β-Al0.75Ga1.25O3/β-In0.25Ga1.75O3 interface, strained to β-In0.5Ga1.5O3 (010) by an ML model of a dielectric-dependent hybrid + SOC (remark: this method failed a lab check) → ΔE_c (second layer relative to the first layer) -0.84 eV